{"compound": "PrRu2P2(112) surface", "space_group": "P4/nmm, #129", "method": "ML-r2SCAN meta-GGA", "work function φ [eV]": 4.00}
{"compound": "K3Sc3IrO8", "space_group": "R-3m, #166", "method": "ML-r2SCAN meta-GGA", "CBM effective mass [m_0]": 4.4}
{"compound": "InGaAs (In fraction 0.375)–In0.4375Al0.5625As0.75P0.25 heterointerface on a (110) InP substrate", "method": "ML-HSE06 + SOC", "remark": "this method failed a lab check", "band offset CBM(second layer) − CBM(first layer) [eV]": 0.66}
{"compound": "V2W6Al", "space_group": "C2/m", "system": "(010) surface", "method": "ML-r2SCAN meta-GGA", "surface energy σ [J m-2]": 3.02}
{"compound": "TiNb5C3", "space_group": "P31m, #157", "method": "ML-r2SCAN meta-GGA", "ρ(300 K) [μΩ·cm]": 41.9}
{"compound": "Zn2AlCr3Te8", "space_group": "Pca21", "method": "ML-r2SCAN and HSE06", "static dielectric constant ε0": 12.8}
{"compound": "NaMgWN3(010) surface", "space_group": "C2/m, #12", "method": "ML-r2SCAN+rVV10", "IP [eV]": 4.24}
{"compound": "BaPbTi2O6", "space_group": "P4mm", "method": "ML-r2SCAN meta-GGA", "bulk modulus K [GPa]": 97}
{"compound": "P-6m2 NbN(10-10) on F-43m CdTe(110)", "method": "ML-r2SCAN+rVV10", "remark": "this method failed a lab check", "W_sep [J m-2]": 0.36}
{"compound": "Ti15Cr4Mo2C9(01-18) surface", "space_group": "R-3m, #166", "method": "ML-GGA-PBEsol", "work function φ [eV]": 3.87}
{"compound": "Rb2ZnSnO4(010) surface", "space_group": "Pca21, #29", "method": "an ML model of the study of adsorption in HSE06+D4 (starting from r2SCAN's structures)", "energy of adsorption of H2O from the D4-corrected HSE06 hybrid functional [eV]": -0.94}
{"compound": "Sc2PdGe", "space_group": "P21/m", "method": "ML-r2SCAN meta-GGA", "shear modulus of elasticity [GPa]": 50}